Neural-network predictions for known or invented materials (not simulated directly).

Calculations on Co(0001)/1L-GeS with ML-r2SCAN+rVV10 yield a rigid work of separation of 2.47 J/m².

With ML-r2SCAN+rVV10, we obtain for monolayer PtS2 on Cu(111) a rigid work of separation of 1.34 J/m².

With ML-r2SCAN+rVV10, we obtain for TiN(100)/1L-InSe a rigid work of separation of 0.60 J/m².

Calculations on As(01-12)/1L-Sb2Te3 with ML-r2SCAN+rVV10 yield a rigid work of separation of 0.35 J/m².

Calculations on Ag(111)/1L-SnSe with ML-r2SCAN+rVV10 yield a rigid work of separation of 0.88 J/m².

With ML-r2SCAN+rVV10, we obtain for NiTe2/1L-PbI2 a rigid work of separation of 0.20 J/m².

With ML-r2SCAN+rVV10, we obtain for AuAl2(111)/1L-MoTe2 a rigid work of separation of 0.63 J/m².

With ML-r2SCAN+rVV10, we obtain for TiN(110)/1L-WSi2N4 a rigid work of separation of 0.68 J/m².

Calculations on RhTe2/1L-InSe with ML-r2SCAN+rVV10 yield a rigid work of separation of 0.29 J/m².

Calculations on NbS2/1L-MoSi2N4 with ML-r2SCAN+rVV10 yield a rigid work of separation of 0.32 J/m².

With ML-r2SCAN+rVV10, we obtain for ZrSiSe/1L-ZrNCl a rigid work of separation of 0.23 J/m².

With ML-r2SCAN+rVV10, we obtain for Cd(10-10)/1L-GeSe a rigid work of separation of 0.55 J/m².

Calculations on monolayer PbI2 on NiSi2(110) with ML-r2SCAN+rVV10 yield a rigid work of separation of 0.26 J/m².

Calculations on Ag(100)/1L-MoSe2 with ML-r2SCAN+rVV10 yield a rigid work of separation of 0.75 J/m².

With ML-r2SCAN+rVV10, we obtain for HfN(100)/1L-ZrSe2 a rigid work of separation of 1.79 J/m².

With ML-r2SCAN+rVV10, we obtain for NiAl(110)/1L-Sb2Te3 a rigid work of separation of 1.02 J/m².

Calculations on monolayer BiOI on NbSe2 with ML-r2SCAN+rVV10 yield a rigid work of separation of 0.24 J/m².

With ML-r2SCAN+rVV10, we obtain for Re(0001)/1L-GeS a rigid work of separation of 2.74 J/m².

With ML-r2SCAN+rVV10, we obtain for TaC(100)/1L-antimonene a rigid work of separation of 0.86 J/m².

Calculations on CoSi2(111)/1L-α-In2Se3 (octahedral In down) with ML-r2SCAN+rVV10 yield a rigid work of separation of 1.21 J/m².

Calculations on NiSi2(110)/1L-BiOI with ML-r2SCAN+rVV10 yield a rigid work of separation of 0.29 J/m².

Calculations on monolayer TiS3 on Ru(0001) with ML-r2SCAN+rVV10 yield a rigid work of separation of 3.02 J/m².

Calculations on CoSi2(111)/1L-PdSe2 with ML-r2SCAN+rVV10 yield a rigid work of separation of 2.07 J/m².

Calculations on NiSi2(110)/1L-SnS with ML-r2SCAN+rVV10 yield a rigid work of separation of 0.62 J/m².